{"compound": "AgInS2", "space_group": "Pna21", "system": "Zn on In's site", "method": "ML-HSE06", "remark": "further charges may be stable", "transition level above valence band (0/-1) [eV]": 0.10}
{"compound": "Ir2CaP2", "space_group": "#154", "system": "Ge atom occupying a P lattice site (Ge_P)", "method": "ML-HSE06", "remark": "further charges may be stable", "transition level above valence band (0/-1) [eV]": 0.00}
{"compound": "Si2Se3", "space_group": "#162", "system": "As atom occupying a Se lattice site (As_Se)", "method": "ML-r2SCAN+rVV10 with HSE06 band edges", "remark": "further charges may be stable", "transition level above valence band (0/-1) [eV]": 1.08}
{"compound": "ZnCd2Te2Se", "space_group": "#36", "system": "Li atom occupying a Cd lattice site (Li_Cd)", "method": "ML-HSE06", "remark": "further charges may be stable", "transition level above valence band (0/-1) [eV]": 0.04}
{"compound": "CaAs", "space_group": "P-62m", "system": "interstitial H", "method": "ML-HSE06", "remark": "further charges may be stable", "transition level above valence band (0/-1) [eV]": 0.03}
{"compound": "Ga2Se3", "space_group": "#9", "system": "Bi atom occupying a Se lattice site (Bi_Se)", "method": "ML-HSE06", "remark": "further charges may be stable", "transition level above valence band (0/-1) [eV]": 1.02}
{"compound": "BiSb3Se6", "space_group": "R-3m", "system": "Sb vacancy", "method": "ML-r2SCAN+rVV10 with HSE06 band edges", "remark": "further charges may be stable", "transition level above valence band (0/-1) [eV]": 0.00}
{"compound": "Zn2GeO4", "space_group": "Fddd", "system": "N on O's site", "method": "ML-HSE06", "remark": "further charges may be stable", "transition level above valence band (0/-1) [eV]": 2.17}
{"compound": "GeO2", "space_group": "#152", "system": "In atom occupying a Ge lattice site (In_Ge)", "method": "ML-r2SCAN with HSE06 band edges", "remark": "further charges may be stable", "transition level above valence band (0/-1) [eV]": 2.19}
{"compound": "SrRaSiS4", "space_group": "#11", "system": "Al atom occupying a Si lattice site (Al_Si)", "method": "ML-r2SCAN+rVV10 with HSE06 band edges", "remark": "further charges may be stable", "transition level above valence band (0/-1) [eV]": 0.94}
{"compound": "CaSiO3", "space_group": "C2/c", "system": "Ca on Si's site", "method": "ML-HSE06", "remark": "further charges may be stable", "transition level above valence band (0/-1) [eV]": 1.98}
{"compound": "Al2Cu2TeSe3", "space_group": "#5", "system": "Be atom occupying an Al lattice site (Be_Al)", "method": "ML-HSE06", "remark": "further charges may be stable", "transition level above valence band (0/-1) [eV]": 0.05}
{"compound": "feldspar-type Ga2SrSi2O8", "system": "Co atom occupying a Ga lattice site (Co_Ga)", "method": "ML-HSE06", "remark": "further charges may be stable", "transition level above valence band (0/-1) [eV]": 3.03}
{"compound": "LaCdCuB13As5", "space_group": "P3m1", "system": "Cd on As's site", "method": "ML-r2SCAN+rVV10 with HSE06 band edges", "remark": "further charges may be stable", "transition level above valence band (0/-1) [eV]": 0.59}
{"compound": "CaGa2S4", "space_group": "Fddd", "system": "Sb on S's site", "method": "ML-HSE06", "remark": "further charges may be stable", "transition level above valence band (0/-1) [eV]": 1.90}
{"compound": "Rh2O3(II)-type Al2O3", "system": "Ti atom occupying an Al lattice site (Ti_Al)", "method": "ML-HSE06", "remark": "further charges may be stable", "transition level above valence band (0/-1) [eV]": 6.18}
{"compound": "SrBaB4Te13", "space_group": "#14", "system": "C atom occupying a Te lattice site (C_Te)", "method": "ML-r2SCAN with HSE06 band edges", "remark": "further charges may be stable", "transition level above valence band (0/-1) [eV]": 0.66}
{"compound": "Ca4SrP8", "space_group": "#12", "system": "N atom occupying a P lattice site (N_P)", "method": "ML-HSE06", "remark": "further charges may be stable", "transition level above valence band (0/-1) [eV]": 1.85}
{"compound": "Ta4PbO11", "space_group": "#51", "system": "O vacancy defect (Vac_O)", "method": "ML-r2SCAN with HSE06 band edges", "remark": "further charges may be stable", "transition level above valence band (0/-1) [eV]": 3.47}
{"compound": "Al2GaCu3Se6", "space_group": "#5", "system": "Sb atom occupying a Se lattice site (Sb_Se)", "method": "ML-DD-RSH-CAM", "remark": "further charges may be stable", "transition level above valence band (0/-1) [eV]": 1.19}
{"compound": "CdMgTeSe", "space_group": "#160", "system": "Co atom occupying a Mg lattice site (Co_Mg)", "method": "ML-r2SCAN+rVV10 with HSE06 band edges", "remark": "further charges may be stable", "transition level above valence band (0/-1) [eV]": 1.51}
{"compound": "Li2BeSiS4", "space_group": "Pc", "system": "Li on Be's site", "method": "ML-DD-RSH-CAM", "remark": "further charges may be stable", "transition level above valence band (0/-1) [eV]": 1.27}
{"compound": "Ca3Zn3Te2O12", "space_group": "Ia-3d", "system": "Li on Ca's site", "method": "ML-r2SCAN with HSE06 band edges", "remark": "further charges may be stable", "transition level above valence band (0/-1) [eV]": 1.28}
{"compound": "ZnSiTeO6", "space_group": "P-1", "system": "B on Si's site", "method": "ML-r2SCAN with HSE06 band edges", "remark": "further charges may be stable", "transition level above valence band (0/-1) [eV]": 1.66}
{"compound": "MgTe", "space_group": "#216", "system": "Li atom occupying a Mg lattice site (Li_Mg)", "method": "ML-DD-RSH-CAM", "remark": "further charges may be stable", "transition level above valence band (0/-1) [eV]": 0.81}
{"compound": "C6H5O2N", "space_group": "#2", "system": "Si atom occupying a C lattice site (Si_C)", "method": "ML-r2SCAN with HSE06 band edges", "remark": "further charges may be stable", "transition level above valence band (0/-1) [eV]": 2.99}
{"compound": "TaIO4", "space_group": "#11", "system": "O self-interstitial (O_i)", "method": "ML-r2SCAN+rVV10 with HSE06 band edges", "remark": "further charges may be stable", "transition level above valence band (0/-1) [eV]": 1.60}
{"compound": "orthorhombic SnCa2", "system": "Li atom occupying a Ca lattice site (Li_Ca)", "method": "ML-HSE06", "remark": "further charges may be stable", "transition level above valence band (0/-1) [eV]": 0.00}
{"compound": "BaPSbO6", "space_group": "P-31c", "system": "Si on Sb's site", "method": "ML-HSE06", "remark": "further charges may be stable", "transition level above valence band (0/-1) [eV]": 1.37}
{"compound": "GaBa3N3H2", "space_group": "#41", "system": "H antisite on the N site (H_N)", "method": "ML-r2SCAN with HSE06 band edges", "remark": "further charges may be stable", "transition level above valence band (0/-1) [eV]": 1.78}
{"compound": "Na2FrPS4", "space_group": "#121", "system": "Na antisite on the S site (Na_S)", "method": "ML-DD-RSH-CAM", "remark": "further charges may be stable", "transition level above valence band (0/-1) [eV]": 3.77}
{"compound": "CsAs2Se3", "space_group": "#62", "system": "I atom occupying a Se lattice site (I_Se)", "method": "ML-DD-RSH-CAM", "remark": "further charges may be stable", "transition level above valence band (0/-1) [eV]": 1.62}